# Surrogate-model predictions for materials that may not exist (not calculations)

Formula & Space group & Method & Interband part of Im ε(ω) at a photon energy of 2 eV \\
\hline
Ho3Zr2Al4 & P63/mcm & ML-DFT-r2SCAN & 17.4 \\